Estimates, from a fitted model

Columns: ML-estimated ionization energy [electron-volts]; ML-estimated atomic volume [Å^3]; ML-estimated dielectric constant; ML-estimated high-frequency dielectric constant; ML-estimated formation enthalpy [eV/at.]
Ge3P4 | 5.62 20.5 15 11.9 -0.09
C2TeO2 | 6.67 17.96 5.9 3.96 -0.45
cubic CoCl (space group F-43m) | 6.45 18.91 6.8 4.41 -0.70
MgZn2P2 | 5.28 17.80 21 10.1 -0.55
CaEuHgSF3 | 4.74 18.36 11 3.77 -3.03
CaMnSi2Sn12O19 | 5.45 17.20 12 4.78 -1.90
S0.48Se1.52Zr (space group P-3m1) | 6.36 24.5 36 9.3 -1.57
SrZn11P8 | 4.98 18.78 18 10.9 -0.47